Machine-learning estimates, not calculations

## InGaZnO4 (P2/m), complex of Ga on the Zn sublattice and substitutional Fe on the Zn site at nearest-neighbour separation, an ordered alloy
surrogate HSE06 results
remark: shallow levels aren't counted
+2/+1 thermodynamic level (from VBM): 1.76 eV

## monoclinic ZrO2, complex of a Zn atom occupying a Zr site and a vacancy on the Zr site
estimated HSE06 results
remark: shallow levels aren't counted
-1/-2 level relative to the VBM: 1.54 eV

## monoclinic HfO2, C on O's site next to interstitial Cr
surrogate HSE06 results
remark: shallow levels aren't counted
transition level above valence band (+1/0): 2.95 eV

## bixbyite Sc2O3, Cu_Sc-Zr_Sc complex
estimated HSE06 results
remark: shallow levels aren't counted
(+2/+1) level measured from the valence band maximum: 0.37 eV

## wurtzite GaN, P in place of one Ga atom next to P at a N site
ML-HSE06 results
remark: shallow levels aren't counted
+2/0 charge-state transition energy above the VBM: 2.73 eV

## bulk hexagonal BN, Cd on B's site next to Lu on B's site
ML-predicted HSE06 results
remark: shallow levels aren't counted
E(+2/+1) − E_VBM: 0.27 eV

## cubic GaAs, extra, interstitial H atom beside Zr in place of one Ga atom
ML-HSE06 results
remark: shallow levels aren't counted
(+2/0) level measured from the valence band maximum: 0.39 eV

## low quartz (SiO2), P in place of one Si atom paired with a Fe interstitial
ML-predicted HSE06 results
remark: shallow levels aren't counted
position of the +3/+2 level above the VBM: 0.49 eV

## α-CaF2, complex of the Si_Ca substitutional defect and the S-on-F substitution at nearest-neighbour separation
surrogate HSE06 results
remark: shallow levels aren't counted
ε(-1/-3) referenced to the valence band edge: 8.96 eV

## HfZrO4 (Pc), Fe_Hf substitutional defect paired with W substituting for Zr at nearest-neighbour distance, an ordered alloy
ML-HSE06 results
remark: shallow levels aren't counted
ε(-3/-4) − E_V: 5.24 eV

## bulk 2H-WSe2, Br substituting for Se next to Zn at a site normally held by W
estimated HSE06 results
remark: shallow levels aren't counted
energy of the -2/-3 transition above the valence band top: 1.18 eV

## C (Fd-3m), Si on C's site next to interstitial vanadium (V, which isn't a vacancy)
surrogate HSE06 results
remark: shallow levels aren't counted
(0/-) charge transition level above the VBM: 4.37 eV

## α-SnO, B_Sn-O_i complex
surrogate HSE06 results
remark: shallow levels aren't counted
ε(+1/-1) above the valence band maximum: 0.33 eV

## hexagonal La2O3, complex of an interstitial Co atom and N substituting for O at nearest-neighbour separation
ML-HSE06 results
remark: shallow levels aren't counted
thermodynamic charge transition level (-1/-2) from the valence band: 4.82 eV

## silicon, interstitial Cl next to interstitial Na
ML-estimated HSE06 results
remark: shallow levels aren't counted
location of ε(+1/0) above the valence band edge: 0.86 eV

## zinc-blende SiGe (F-43m), C interstitial paired with Lu occupying one Si site at nearest-neighbour distance, an ordered alloy
surrogate HSE06 results
remark: shallow levels aren't counted
thermodynamic charge transition level (+1/0) from the valence band: 0.13 eV